Machine-learning estimates, not calculations

[ML-estimated HSE06] wurtzite BeO (P63mc), Li substituting for Be next to Si at a site normally held by O: binding energy associated with Li_Be(-1) + Si_O(0) → Li_Be–Si_O(-1) = 0.39 eV
[estimated HSE06] polar orthorhombic HfO2 (Pca21), substitutional W on the Hf sublattice next to a Mn_i interstitial: pair binding energy at total charge +1 = 0.8 eV
[ML-predicted HSE06] monoclinic ZrO2 (P21/c), complex of Ge in place of one Zr atom and substitutional Lu on the Zr sublattice: complex binding energy for total charge -3 = -0.23 eV
[estimated HSE06] 2H-AlN, 1NN complex of Zr substituting for Al with Be at an interstitial site: binding energy (positive if they attract) (Zr_Al(+1) + Be_i(0) → Zr_Al–Be_i(+1)) = 0.82 eV
[ML-estimated HSE06] monoclinic Ga2O3, chromium atom at an interstitial site beside substitutional nitrogen on the oxygen sublattice: binding energy of the pair in charge state 0 = 0.75 eV
[ML-HSE06] rutile GeO2, strontium at a germanium site paired with a Ta_Ge substitution: binding energy (positive if they attract) (Sr_Ge(-2) + Ta_Ge(+1) → Sr_Ge–Ta_Ge(-1)) = 1.06 eV
[surrogate HSE06] 3C-SiC, interstitial Be paired with a Cl interstitial (remark: shallow levels aren't counted): thermodynamic +3/+1 level above the valence band = 0.92 eV
[estimated HSE06] zinc-blende GaSb, C interstitial paired with substitutional Cd on the Ga site at nearest-neighbour distance: binding energy for E_F pinned at the valence band's top = 0.79 eV